Neural-network predictions for real and hypothetical materials.

Sr16Cr15AsO48 (P-1)
functional: ML-r2SCAN+U
maximum local magnetic moment: 2.02 μ_B

HfMn2C2 (P63/mmc)
functional: ML-r2SCAN
maximum local magnetic moment: 2.23 μ_B